# Surrogate-model predictions for materials that may not exist

BaCe2ZnO5 (space group I4/mcm); ML-HSE06; optical permittivity ε_opt: 4.31
iron oxychloride (space group Pca2₁); ML-HSE06; optical permittivity ε_opt: 3.82
Ba₂FLaO₉Si₃ (space group P2₁/m); ML-HSE06; optical permittivity ε_opt: 2.81
Ag3NbTe4 (space group P-43m); ML-r2SCAN; optical permittivity ε_opt: 7.14